ML-r2SCAN+rVV10 with HSE06 band edges gives a trigonal Sc₂C(0001) contact to tetragonal CaGeN₂(110) (remark: this method failed a lab check) a φ_Bn of 1.58 eV.
ML-r2SCAN+U gives CuNiBi₄O₈ (100) (No. 12) a surface formation energy of 0.44 J/m^2.
ML-r2SCAN meta-GGA predicts that Hf₄TaZn₂Fe₆Cu₄ (No. 123) has a compression modulus of 142 GPa.
ML-HSE06 hybrid DFT predicts that the (11-20) surface of Si6As (R-3m) (from the bulk band edges) has an ionization potential (IP) of 5.22 eV.
ML-HSE06+SOC gives the InₓAl₁₋ₓP (x = 0.875)–InₓAl₁₋ₓAs (x = 0.125) heterointerface, coherently strained to (001)-oriented InP (remark: this method failed a lab check) an E_v(In₀.₈₇₅Al₀.₁₂₅P) - E_v(In₀.₁₂₅Al₀.₈₇₅As) of -0.15 eV.
ML-DD-RSH-CAM predicts that an O_Sb center in Hf₂Pd₂AlSb (No. 122) (remark: further charges may be stable) has a charge-state transition level (0/-) referenced to the VBM of 0.27 eV.
ML-r2SCAN with HSE06 band edges predicts that Eu on Cu's site in Cu2HgSnS4 (I-42m) (in the growth that favours it most) (remark: further charges may be stable) has an E_form (E_F at midgap) of 1.40 eV.
ML-r2SCAN meta-GGA gives a Lu gate electrode on ZrO₂, with 4.5 interfacial O atoms per nm² (remark: a learned potential made the glass) a rigid work of separation of 5.28 J/m^2.